Estimated by a model fitted to DFT

At the ML-r2SCAN+rVV10 level, P-4m2 HgCdTe2(001) [zincblende (100)] on I-42d CuGaSe2(110) shows a work of separation of 0.2 J/m². According to ML-r2SCAN+rVV10, VS₄ (010) with a TiB₂ (10-11) overlayer (remark: this method failed a lab check: work of separation) has a work of separation of 1.2 J/m². At the ML-r2SCAN+rVV10 level, ZrOS (100) with a Ni (100) overlayer (remark: this method failed a lab check: work of separation) shows a work of separation of 2.8 J/m². According to ML-r2SCAN+rVV10, P4/mmm FePd(001) on I4/mcm Ni2B(110) has a work of separation of 4.8 J/m². According to ML-r2SCAN+rVV10, I4/mmm CaO2(001) on Fm-3m MgO(100) has a work of separation of 0.5 J/m². According to ML-r2SCAN+rVV10, TiN (100) with a Fe (110) overlayer has a work of separation of 2.9 J/m². At the ML-r2SCAN+rVV10 level, PbCl₂ (001) with a Re (10-10) overlayer (remark: this method failed a lab check: work of separation) shows a work of separation of 1.1 J/m². At the ML-r2SCAN+rVV10 level, Fm-3m Cs2PtCl6(110) on P4/nmm LaOF(100) shows a work of separation of 0.3 J/m². At the ML-r2SCAN+rVV10 level, Pm-3m TmAu(100) on Fm-3m ThSe(100) shows a work of separation of 1.8 J/m². According to ML-r2SCAN+rVV10, Ti (0001) with a Ni₃Se₂ (10-11) overlayer has a work of separation of 3.4 J/m². According to ML-r2SCAN+rVV10, NiSi (111) with a TiB (001) overlayer has a work of separation of 4.4 J/m². According to ML-r2SCAN+rVV10, Re (10-10) with a Ga (100) overlayer has a work of separation of 3.4 J/m². According to ML-r2SCAN+rVV10, F-43m HfPdSn(110) on P63mc BeO(10-10) has a work of separation of 1.2 J/m². At the ML-r2SCAN+rVV10 level, I4/mcm Mo5Si3(100) on Fm-3m CsH(100) (remark: this method failed a lab check: work of separation) shows a work of separation of 1.2 J/m². According to ML-r2SCAN+rVV10, SrMg (100) with a PdCu₃ (110) overlayer has a work of separation of 2.9 J/m². According to ML-r2SCAN+rVV10, NiAl (110) bonded to layered boron nitride-structured BN (0001) (remark: this method failed its lab check) has a work of separation of 0.3 J/m². According to ML-r2SCAN+rVV10, Ag₂O₃ (110) with a VTc (111) overlayer (remark: this method failed a lab check: work of separation) has a work of separation of 7.7 J/m². According to ML-r2SCAN+rVV10, Ti₂AlC (0001) with a PrHg (111) overlayer has a work of separation of 2.7 J/m². At the ML-r2SCAN+rVV10 level, Pt(001) on ZrC(110) (rock salt structure) (remark: this method has passed no lab check, and failed one on pairs that react) shows a work of separation of 4.9 J/m². At the ML-r2SCAN+rVV10 level, Sm₂O₂Te (103) with a Nb (110) overlayer (remark: this method failed a lab check: work of separation) shows a work of separation of 1.9 J/m². At the ML-r2SCAN+rVV10 level, CoAl (110) with a Zr₅Te₆ (10-11) overlayer shows a work of separation of 1.3 J/m². At the ML-r2SCAN+rVV10 level, YSi (001) with a Ba₂Nb₅O₉ (001) overlayer shows a work of separation of 1.5 J/m². According to ML-r2SCAN+rVV10, hexagonal NbN (10-11) with a TaN (10-11) [P-62m] overlayer has a work of separation of 3.5 J/m². According to ML-r2SCAN+rVV10, Au (001) bonded to ScPO₄ (100) (remark: this method failed a lab check: a work of adhesion's change between two substrates) has a work of separation of 0.5 J/m².